Estimates, from a fitted model

For each compound: ML-estimated atomic volume [Å³]; ML-estimated elastic modulus [gigapascals]
BaBe2BO3Br3 is 19.0 51
Na3.6Ag2.4Ge2Se7 (C2/c) is 25 28.9
CuGe is 15.1 123
KSrAs3O9 is 14.9 73
AsEuF8 is 14.6 38.7
Ag3P (silver phosphide) (P6_3/mmc) is 17.2 69
KHf0.2Zr0.8CuF7 is 14.0 57
Ba2ScBrO3 (P4/nmm) is 19.6 87